| formula | space group | functional | result |
|---|---|---|---|
| ZnVO3 | P2_1/m | ML-r2SCAN+U shifted to the HSE06 gap | optical birefringence (λ → ∞) 0.228 |
| Ba3WO6 | C2/m | ML-r2SCAN shifted to the HSE06 gap | predicted absorption threshold measured from the band-gap energy 0.498 eV |